Estimates from a network trained on simulations for known or invented materials (not simulated directly)

compound & symmetry & theory & result \\
\hline
TiRe2Si2 & I4/mmm & ML-r2SCAN, quasi-harmonic to first order & mean linear thermal expansion coefficient at 300 K from r2SCAN 6 10⁻⁶/K \\
tetragonal Al$_{6}$Fe$_{10}$CuRu$_{3}$ & I4mm, No. 107 & ML-r2SCAN, quasi-harmonic to first order & mean linear thermal expansion coefficient at 300 K from r2SCAN 10 10⁻⁶/K \\
orthorhombic BiPtP & Pnma, No. 62 & ML-r2SCAN, quasi-harmonic to first order & mean linear thermal expansion coefficient at 300 K from r2SCAN 9 10⁻⁶/K \\
hexagonal As$_{2}$Al$_{5}$ & P6$_{3}$/mmc, No. 194 & ML-r2SCAN, quasi-harmonic to first order & mean linear thermal expansion coefficient at 300 K from r2SCAN 16 10⁻⁶/K \\
tetragonal La$_{3}$Sc$_{9}$Zn$_{4}$Si$_{2}$Ge$_{6}$ & P4mm, No. 99 & ML-r2SCAN & average linear thermal expansion coefficient at 300 K 11 10⁻⁶/K \\
monoclinic BaCa$_{7}$Y$_{16}$Co$_{7}$Pt$_{9}$ & Pm, No. 6 & ML-r2SCAN & average linear thermal expansion coefficient at 300 K 11 10⁻⁶/K \\
Dy2SiO5 & C2/c & ML-r2SCAN, quasi-harmonic to first order & mean linear thermal expansion coefficient at 300 K from r2SCAN 6 10⁻⁶/K \\
hexagonal GaZr$_{3}$C$_{2}$ & P6$_{3}$/mmc, No. 194 & ML-r2SCAN, quasi-harmonic to first order & mean linear thermal expansion coefficient at 300 K from r2SCAN 7 10⁻⁶/K \\